ML estimates for possibly hypothetical materials (not calculations)

We ran ML-r2SCAN+rVV10 with HSE06 band edges on Pb(001) on SrO-ended cubic perovskite-type SrTiO3(001) and found that its electron Schottky barrier is 1.38 eV.